{"formula": "monolayer BiOI contacted by PdBi2", "xc": "ML-r²SCAN+rVV10 with HSE06 band edges", "remark": "this method failed a lab check", "n-type Schottky barrier height [eV]": -0.48}
{"formula": "monoclinic Ba11Al14O32", "sg": "C2", "case": "praseodymium dopant on a barium site, at the defect's most favorable μ limit", "xc": "ML-r²SCAN with HSE06 band edges", "remark": "further charges may be stable", "formation energy with the Fermi level at midgap [eV]": -1.25}
{"formula": "rhombohedral Nb5ZnFe4Pt13", "sg": "R3m", "xc": "ML-DFT-r2SCAN", "shear modulus G [GPa]": 97}
{"formula": "tetragonal Hf2TiIr3Bi2Sb", "sg": "I-4m2", "xc": "ML-DFT-r2SCAN", "formation energy from the elements [eV per atom]": -0.80}
{"formula": "orthorhombic C3H9NO3S", "sg": "P2_12_12_1", "xc": "ML-DFT-HSE06", "predicted bandgap [eV]": 7.35}
{"formula": "Fm-3m BaTe(100) on F-43m ZnTe(110)", "xc": "ML-r²SCAN+rVV10 with HSE06 band edges", "valence band lineup (BaTe measured from ZnTe) [eV]": -0.20}
{"formula": "a-Ge11Te89", "xc": "ML-r²SCAN+D3", "remark": "a learned potential made the glass", "per-atom formation energy [eV per atom]": 0.10}
{"formula": "orthorhombic MgBr2", "sg": "Pnnm", "case": "calculated at 300 K", "xc": "ML-r²SCAN+rVV10", "lattice thermal conductivity without isotope scattering [W/(m K)]": 2.98}
{"formula": "monoclinic ordered Rb0.6Li0.4GdMnTe3", "sg": "P2_1/m", "xc": "ML-HSE06+D3", "predicted bandgap [eV]": 1.61}
{"formula": "MgAl2O4(001)–La(001) interface", "xc": "ML-r²SCAN+rVV10", "remark": "this method failed a lab check", "W_sep [J/m^2]": 0.92}
{"formula": "In0.3125Ga0.6875As0.75Sb0.25/Al0.625Ga0.375As0.6875Sb0.3125 heterostructure, (001) orientation, at the in-plane lattice constant of In0.25Al0.75As", "xc": "ML-HSE06 with spin–orbit coupling", "remark": "this method failed a lab check", "valence band lineup (In0.3125Ga0.6875As0.75Sb0.25 measured from Al0.625Ga0.375As0.6875Sb0.3125) [eV]": 0.33}
{"formula": "Pnma PdSi(111) on P-4m2 AlGaAs2(001) [zincblende (100)]", "xc": "ML-r²SCAN+rVV10 with HSE06 band edges", "remark": "this method failed a lab check", "n-type Schottky barrier height [eV]": 1.04}
{"formula": "monoclinic RuPdO4", "sg": "C2/m", "xc": "ML-r²SCAN+U+rVV10 and HSE06", "total (electronic + ionic) dielectric constant": 14.6}
{"formula": "Al0.5Ga0.5P/Al0.5625Ga0.4375P heterostructure, (001) orientation, at the in-plane lattice constant of Al0.8125Ga0.1875P", "xc": "ML-HSE06 with spin–orbit coupling", "remark": "this method failed a lab check", "valence band lineup (Al0.5Ga0.5P measured from Al0.5625Ga0.4375P) [eV]": 0.04}
{"formula": "monolayer BiOI contacted by Ti2CCl2", "xc": "ML-r²SCAN+rVV10", "unrelaxed work of separation W_sep [J/m^2]": 0.23}
{"formula": "orthorhombic RhFSe", "sg": "Pmn2_1", "xc": "ML-r²SCAN+rVV10", "formation energy from the elements [eV per atom]": -1.00}